According to ML-HSE06 hybrid DFT, interstitial As (As_i) in tetragonal GaAlAs2 in P-4m2, tetragonal (remark: further charges may be stable) has an acceptor level (0/-) above E_v of 1.06 eV.

At the ML-HSE06 with spin–orbit coupling level, GaAs0.8125P0.1875/AlAs0.6875Sb0.3125 on GaAs(001) (remark: this method failed a lab check) shows an E_c(AlAs0.6875Sb0.3125) - E_c(GaAs0.8125P0.1875) of -0.08 eV.

According to ML-r2SCAN meta-GGA, a-B6Co17Fe61Zr16 (remark: a learned potential made the glass) has an energy of formation from the elements of 0.03 eV per atom.

According to ML-r2SCAN meta-GGA, triclinic C15H18ClNO2 in P-1, triclinic has a K_0 of 10.8 GPa.

At the ML-r2SCAN meta-GGA level, orthorhombic Ba9TbSi12Ag6 in Immm, orthorhombic shows a plasma frequency of 1.75 eV.

According to an ML model of a dielectric-dependent hybrid with spin–orbit coupling, the Na0.5K0.5SbO3/Na0.5K0.5TaO3 heterojunction, (001) orientation, at the in-plane lattice constant of KNbO3 (remark: this method failed a lab check) has an E_v(K0.5Na0.5SbO3) - E_v(K0.5Na0.5TaO3) of -0.25 eV.

According to an ML model of a dielectric-dependent hybrid with spin–orbit coupling, the β-In0.25Al0.75GaO3/β-In0.5Al0.5GaO3 heterojunction, (−201) orientation, at the in-plane lattice constant of β-Ga2O3 (remark: this method failed a lab check) has an E_c(β-Al0.5In0.5GaO3) - E_c(β-Al0.75In0.25GaO3) of -0.42 eV.

According to ML-r2SCAN on a learned potential's paths, Mo interstitial migration in cubic Mo3Al in Pm-3n, cubic (path: the easiest) has a migration barrier of 0.44 eV.

At the ML-HSE06 with spin–orbit coupling level, the Ge0.1875Si0.8125/Ge0.5Si0.5 heterojunction, (001) orientation, at the in-plane lattice constant of Ge (remark: this method failed a lab check) shows an E_c(Si0.5Ge0.5) - E_c(Si0.8125Ge0.1875) of 0.29 eV.

At the ML-r2SCAN+rVV10 level, monoclinic BaSrAs in P21/m, monoclinic shows a shear modulus μ of 7.0 GPa.

At the ML-r2SCAN meta-GGA level, cubic Zn2InTaO6 in Fm-3m, cubic shows a κ_L (avg., isotopically pure, 300 K, r2SCAN-BTE) of 3.4 W m-1 K-1.

At the ML-r2SCAN+rVV10 level, Cu3PSe4(010) on WTe2(001) (remark: this method failed a lab check) shows an interfacial work of separation of 0.30 J/m^2.

At the ML-r2SCAN+rVV10 level, the MoB(110)/Ir(111) interface (remark: this method failed a lab check) shows an interfacial work of separation of 4.55 J/m^2.

At the ML-r2SCAN+rVV10 level, a-Hf0.63Ba0.21La0.16O1.71 (remark: a learned potential made the glass) shows an energy of formation from the elements of -3.66 eV per atom.

According to ML-r2SCAN+rVV10, monoclinic Rb2SiTe3 in C2/m, monoclinic has an effective hole mass of 1.34 m₀.

According to ML-r2SCAN+rVV10, monoclinic La6InSe5 in C2/m, monoclinic has a formation enthalpy of -2.01 eV per atom.

According to ML-r2SCAN+rVV10 with HSE06 band edges, ML PtTe2 supported on ZrSiTe (remark: this method failed a lab check) has a Schottky barrier to the conduction band of 0.95 eV.

According to ML-r2SCAN meta-GGA, monoclinic BaPd3Bi2 in C2/m, monoclinic has a formation enthalpy of -0.59 eV per atom.

According to ML-r2SCAN+rVV10, orthorhombic YFeH5O6 in Cmc21, orthorhombic has a K_0 of 72 GPa.

At the ML-r2SCAN meta-GGA level, cubic Cu6GeSi in Fm-3m, cubic shows a formation enthalpy of 0.02 eV per atom.

According to ML-rev-vdW-DF2, tetragonal potassium metaborate in I-42d, tetragonal has an estimated E_gap of 5.58 eV.

At the ML-r2SCAN meta-GGA level, Lu4Be3O9 in P21/c shows an electronic contribution to the dielectric constant from r2SCAN of 3.63.

According to ML-r2SCAN+rVV10, quasi-harmonic to first order, wurtzite-stannite Cu2HgSiSe4 has a r2SCAN-calculated average linear thermal expansivity at T = 300 K of 10.1 ppm/°C.

According to ML-HSE06 hybrid DFT, triclinic SrFeAs2S6O in P-1, triclinic has a high-frequency relative permittivity of 5.20.